* Ba₂TlIO₆ [P1]: ML-r2SCAN modulus of rigidity 23.8 GPa
* Zn₃MgSe₄ [P4̄3m], Na_Mg: an ML model of the study of a defect (r²SCAN, against HSE06's band edges, with one trapped carrier's self-interaction removed) (remark: further charges may be stable) ΔHf of the defect at EF = E_VBM + Eg/2 in its most favorable growth limit 0.60 eV
* tantalum magnesium oxide glass (Mg/(Ta+Mg) = 0.3): ML-r²SCAN+rVV10 (remark: a learned potential made the glass) formation energy relative to the pure elements -3.04 eV per atom
* InMnNb₆ [Pm3̄]: ML-r2SCAN bulk modulus 159 GPa
* In₆ScYSe₁₂ [Pca2₁]: ML-HSE06 estimated bandgap 1.82 eV
* GaCuLa₂Se₅ [Cmc2₁], Si_Ga: ML-HSE06 (remark: further charges may be stable) ε(+/0) − Ev 1.28 eV
* GaAs₁₋ₓPₓ (x = 0.1875)–AlAs₁₋ₓPₓ (x = 0.125) heterointerface, coherently strained to (001)-oriented AlAs₀.₇₅P₀.₂₅: ML-HSE06 with spin–orbit coupling (remark: this method failed a lab check) valence band discontinuity ΔEv (positive if higher in the first layer) 0.57 eV
* BaNaCe5S17 [P21/c]: ML-r²SCAN, quasi-harmonic to first order mean linear thermal expansion coefficient at room temperature from r2SCAN 15.9 ppm/K
* Ca2CuAu3Al4 [P-4m2], (001) surface: ML-RPBE ΔE_H (RPBE) -0.20 eV
* monolayer WSi2N4 on ZrSiSe: ML-r²SCAN+rVV10 ideal work of separation (unrelaxed) 0.31 J m-2
* BaB₂C₂ [I4/mcm], 300 K: ML-r2SCAN κ_lat without phonon-isotope scattering 33 W/m·K
* KDyS2 [R-3m], Zr on Dy's site: ML-r²SCAN+rVV10 with HSE06 band edges (remark: further charges may be stable; 4f levels left out) ε(+/0) − Ev 2.55 eV